Compound & Symmetry & Method & −Re(ε)/Im(ε) at a wavelength of 633 nm \\
\hline
Sr₂Pd₄LaNi₃ & P-4m2, No. 115 & ML-r2SCAN meta-GGA & 0.1 \\
Lu₂As₄Ru₇Rh & P4₂/mnm, No. 136 & ML-r2SCAN meta-GGA & 0.0 \\
MgAu2Ga & P63/mmc & ML-r2SCAN meta-GGA & 0.3 \\
ordered Lu₂Al₀.₂₅Ga₀.₇₅ & P-1, No. 2 & ML-r2SCAN meta-GGA & 0.1 \\
Mg₂In₉Pb & P4/mmm, No. 123 & ML-r2SCAN meta-GGA & 2.5 \\
Mg₁₆Sc₄VB₁₂Ru₂ & Im-3m, No. 229 & ML-r2SCAN meta-GGA & 0.2 \\
TiPd₃Mg & C2/c, No. 15 & ML-r2SCAN meta-GGA & 0.0 \\
Nd₄Ta₃Bi₃P₂ & P-3m1, No. 164 & ML-r2SCAN+rVV10 & 0.0 \\